Machine-learning estimates, not calculations

When Ni(001) on NiSi2(110) (fluorite structure) is calculated with estimated r2SCAN+rVV10 (remark: this method has passed no lab check, and failed one on pairs that react), the work of separation W$_{sep}$ is 4.22 J/m^2.
We ran estimated r2SCAN+rVV10 on cubic ScAl$_3$(110) with a tetragonal Hf$_3$Si$_2$(110) overlayer and found that its work of separation W$_{sep}$ is 3.43 J/m^2.
When the Sr-ended SrHfO$_3$(010) (orthorhombic perovskite structure)–W(110) interface is calculated with estimated r2SCAN+rVV10 (remark: this method failed a lab check: a work of adhesion's change between two substrates), the work of separation W$_{sep}$ is 1.23 J/m^2.
When cubic MgAu(100) with a tetragonal Y$_2$BiO$_2$(101) overlayer is calculated with estimated r2SCAN+rVV10, the work of separation W$_{sep}$ is 1.31 J/m^2.
When tetragonal Mo$_5$Si$_3$(110) with a cubic V$_3$Sn(110) overlayer is calculated with estimated r2SCAN+rVV10, the work of separation W$_{sep}$ is 5.65 J/m^2.
We ran estimated r2SCAN+rVV10 on trigonal GeO$_2$(10$\bar{1}$1) with a fcc Pd(110) overlayer (remark: this method failed a lab check: work of separation) and found that its work of separation W$_{sep}$ is 1.93 J/m^2.
When orthorhombic NiSi(001) with a γ′-Cu$_3$Al(021) overlayer is calculated with estimated r2SCAN+rVV10, the work of separation W$_{sep}$ is 2.81 J/m^2.
We ran estimated r2SCAN+rVV10 on trirutile MgSb$_2$O$_6$(100) with a bcc W(100) overlayer (remark: this method failed a lab check: work of separation) and found that its work of separation W$_{sep}$ is 4.09 J/m^2.
When Im-3m W(111) on R-3m RbErS2(0001) is calculated with estimated r2SCAN+rVV10 (remark: this method failed a lab check: work of separation), the work of separation W$_{sep}$ is 0.4 J/m^2.
We ran estimated r2SCAN+rVV10 on tetragonal AgInS$_2$(110) with a Cu3Au-type PaIr$_3$(110) overlayer (remark: this method failed a lab check: work of separation) and found that its work of separation W$_{sep}$ is 2.53 J/m^2.
We ran estimated r2SCAN+rVV10 on fluorite-type NiSi$_2$(111) with a L10 NbIr(110) overlayer and found that its work of separation W$_{sep}$ is 3.78 J/m^2.
When tetragonal CoSn$_2$(101) with a hexagonal Dy(10$\bar{1}$1) overlayer is calculated with estimated r2SCAN+rVV10, the work of separation W$_{sep}$ is 2.44 J/m^2.
We ran estimated r2SCAN+rVV10 on cubic C(111) with a hexagonal GaN(0001)A overlayer and found that its work of separation W$_{sep}$ is 3.95 J/m^2.
We ran estimated r2SCAN+rVV10 on P-3m1 MgO2H2(0001) on P63/mmc MoTe2(0001) and found that its work of separation W$_{sep}$ is 0.23 J/m^2.
We ran estimated r2SCAN+rVV10 on monoclinic Hf$_2$Te(001) with a hexagonal C(0001) overlayer and found that its work of separation W$_{sep}$ is 0.43 J/m^2.
We ran estimated r2SCAN+rVV10 on tetragonal Zr$_3$GeO$_8$(001) with an orthorhombic HfSi(210) overlayer (remark: this method failed a lab check: work of separation) and found that its work of separation W$_{sep}$ is 1.98 J/m^2.